La0.46Al0.29Si0.25O0.864N0.507 glass / ML-r²SCAN (remark: a learned potential made the glass) / predicted bandgap energy with band tails included 2.87 eV
Al4Ge32Sb9Te20Se35 glass (at.%) / ML-r2SCAN+D3 (remark: a learned potential made the glass) / predicted band gap Eg excluding band-tail states 1.31 eV
Si13As21Se66 glass (at.%) / ML-r2SCAN+D3 (remark: a learned potential made the glass) / predicted band gap Eg excluding band-tail states 1.93 eV
GeO2 glass / ML-r²SCAN (remark: a learned potential made the glass) / predicted bandgap energy with band tails included 3.82 eV
amorphous Al57Te43 oxide / ML-HSE (remark: a learned potential made the glass) / predicted bandgap energy with band tails included 3.94 eV
amorphous S64Ta32Ti4 oxide / ML-HSE (remark: a learned potential made the glass) / predicted bandgap energy with band tails included 4.48 eV
amorphous La42Sr37Se21 oxide / ML-HSE (remark: a learned potential made the glass) / predicted bandgap energy with band tails included 4.36 eV
Ge5Si5Te90 glass (at.%) / ML-HSE (remark: a learned potential made the glass) / predicted band gap Eg excluding band-tail states 1.22 eV
amorphous Si40H38Y22 oxynitride with 7% N / ML-r²SCAN (remark: a learned potential made the glass) / predicted bandgap energy with band tails included 4.13 eV
(SiO2)0.56(MgO)0.44 glass / ML-HSE (remark: a learned potential made the glass) / predicted bandgap energy with band tails included 5.43 eV
amorphous Ti63Al23Ta14 oxide / ML-HSE (remark: a learned potential made the glass) / predicted bandgap energy with band tails included 4.02 eV
(TiO2)0.54(La2O3)0.234(Ta2O5)0.226 glass / ML-r²SCAN (remark: a learned potential made the glass) / predicted bandgap energy with band tails included 3.41 eV
Si9As7Se84 glass (at.%) / ML-r2SCAN+D3 (remark: a learned potential made the glass) / predicted band gap Eg excluding band-tail states 1.74 eV
La0.64Si0.25Al0.11O0.971N0.436 glass / ML-r²SCAN (remark: a learned potential made the glass) / predicted bandgap energy with band tails included 2.89 eV
(SiO2)0.515(SrO)0.258(Sc2O3)0.117(Al2O3)0.11 glass / ML-HSE (remark: a learned potential made the glass) / predicted bandgap energy with band tails included 5.59 eV
Si41Te59 glass (at.%) / ML-HSE (remark: a learned potential made the glass) / predicted band gap Eg excluding band-tail states 1.78 eV
(SiO2)0.726(Ta2O5)0.185(Y2O3)0.089 glass / ML-r²SCAN (remark: a learned potential made the glass) / predicted bandgap energy with band tails included 4.03 eV
amorphous S oxynitride with 35% N / ML-HSE (remark: a learned potential made the glass) / predicted bandgap energy with band tails included 3.95 eV
Ge34As6Se60 glass (at.%) / ML-r2SCAN+D3 (remark: a learned potential made the glass) / predicted band gap Eg excluding band-tail states 1.59 eV
amorphous Al72Sr17Si11 oxide / ML-r²SCAN (remark: a learned potential made the glass) / predicted bandgap energy with band tails included 4.12 eV
Ga27Sb37Se20S16 glass (at.%) / ML-r2SCAN+D3 (remark: a learned potential made the glass) / predicted band gap Eg excluding band-tail states 1.37 eV
Ge32Te20Se48 glass (at.%) / ML-HSE (remark: a learned potential made the glass) / predicted band gap Eg excluding band-tail states 1.79 eV
As57Se24S19 glass (at.%) / ML-HSE (remark: a learned potential made the glass) / predicted band gap Eg excluding band-tail states 2.11 eV
Si0.59Al0.41O1.175N0.413 glass / ML-HSE (remark: a learned potential made the glass) / predicted bandgap energy with band tails included 4.65 eV